Machine-learning estimates, not calculations

Compound & Theory & Remark & W_sep [J/m2] \\
\hline
I4/m Hf5Te4(110) on I4/mcm Ta2B(101) & ML-predicted r²SCAN+rVV10 & - & 2.5 \\
trigonal Sb₂Te(0001)/tetragonal MoO₂(101) interface & ML-predicted r²SCAN+rVV10 & - & 0.7 \\
Im-3m Ir3Ge7(100) on Pm-3m Ti3InN(110) & ML-predicted r²SCAN+rVV10 & - & 4.2 \\
hexagonal WN(101̄0)/tetragonal SnO₂(101) interface & ML-predicted r²SCAN+rVV10 & this method failed a lab check: work of separation & 1.7 \\
P4/nmm NdOBr(001) on Pbca ZnSb(010) & ML-predicted r²SCAN+rVV10 & - & 0.2 \\
bcc Na(100)/bcc K(110) interface & ML-predicted r²SCAN+rVV10 & - & 0.3 \\
monoclinic Gd₃BiO₃(100)/cubic ZrOS(110) interface & ML-predicted r²SCAN+rVV10 & - & 1.7 \\
Pnma SrNbO3(010) on I4/mmm WSi2(001) & ML-predicted r²SCAN+rVV10 & - & 2.1 \\
tetragonal ThOTe(001)/rhombohedral AgInO₂(011̄2) interface & ML-predicted r²SCAN+rVV10 & - & 0.5 \\
hexagonal Nb₅N₆(0001)/cubic ScB₁₂(111) interface & ML-predicted r²SCAN+rVV10 & - & 3.6 \\
rhombohedral SrCN₂(011̄2)/tetragonal AgAlS₂(101) interface & ML-predicted r²SCAN+rVV10 & - & 0.8 \\
Fm-3m K2SiF6(110) on P63/mmc MoS2(0001) & ML-predicted r²SCAN+rVV10 & - & 0.2 \\
PdCoO₂(011̄1) (delafossite type)/TiAl(101) interface & ML-predicted r²SCAN+rVV10 & this method has passed no lab check, and failed one on pairs that react & 4.6 \\
P63/mmc MnAs(10-11) on P63/mmc WS2(0001) & ML-predicted r²SCAN+rVV10 & this method failed a lab check: work of separation & 0.5 \\
cubic LaRu₂(110)/monoclinic Lu₂WO₆(001) interface & ML-predicted r²SCAN+rVV10 & this method failed a lab check: work of separation & 2.5 \\
bcc Na(111)/monoclinic SrGa₄O₇(110) interface & ML-predicted r²SCAN+rVV10 & this method failed a lab check: work of separation & 1.5 \\
rhombohedral KPrO₂(101̄4)/rhombohedral BiAlO₃(112̄0) interface & ML-predicted r²SCAN+rVV10 & - & 1.1 \\
P63/mmc Ti2InN(10-10) on P42/mnm TiO2(100) & ML-predicted r²SCAN+rVV10 & this method failed a lab check: work of separation & 1.5 \\
bcc W(110)/monoclinic Pt₅Se₄(001) interface & ML-predicted r²SCAN+rVV10 & - & 2.8 \\
monoclinic Co₂Al₉(001)/trigonal HfS₂(0001) interface & ML-predicted r²SCAN+rVV10 & this method failed a lab check: work of separation & 0.8 \\
tetragonal Ta₄N₅(100)/hexagonal CdS(101̄0) interface & ML-predicted r²SCAN+rVV10 & this method failed a lab check: work of separation & 1.7 \\
KTaO₃(110) (cubic perovskite type)/Ca(111) interface & ML-predicted r²SCAN+rVV10 & this method failed a lab check: a work of adhesion's change between two substrates & 1.4 \\
cubic LuMg(100)/hexagonal NbSi₂(101̄1) interface & ML-predicted r²SCAN+rVV10 & - & 3.7 \\
bcc Mo(111)/tetragonal Tb₂O₂Te(103) interface & ML-predicted r²SCAN+rVV10 & this method failed a lab check: work of separation & 1.9 \\
P4/nmm LaOCl(001) on I-42m Cu2CdSnS4(001) & ML-predicted r²SCAN+rVV10 & - & 0.4 \\
orthorhombic La₃TaO₇(110)/rhombohedral Ca₂AsI(0001) interface & ML-predicted r²SCAN+rVV10 & - & 0.8 \\
HfN(110) (rock salt type)/Sb(0001) interface & ML-predicted r²SCAN+rVV10 & this method has passed no lab check, and failed one on pairs that react & 1.6 \\
P21/c Co2Al9(001) on I4/mmm BaO2(001) & ML-predicted r²SCAN+rVV10 & this method failed a lab check: work of separation & 4.3 \\
tetragonal TiAl₃(001)/L12 CuAu₃(110) interface & ML-predicted r²SCAN+rVV10 & - & 3.4 \\
Pa-3 CuS2(100) on Pm-3m BaZrO3(100) & ML-predicted r²SCAN+rVV10 & this method failed a lab check: work of separation & 0.7 \\
hexagonal SrCuAs(0001)/orthorhombic RuGa₂(010) interface & ML-predicted r²SCAN+rVV10 & - & 1.3 \\
P4/mbm Ta3B2(111) on Fm-3m Co2MnGe(111) & ML-predicted r²SCAN+rVV10 & - & 5.3 \\